Values estimated by a neural network (not calculations)

| Formula | Symmetry | Case | Functional | Ionization energy [eV] |
|---|---|---|---|---|
| BaCa2F6 | C2/m | (011) surface, from the bulk band edges | ML-HSE06 hybrid DFT | 9.3 |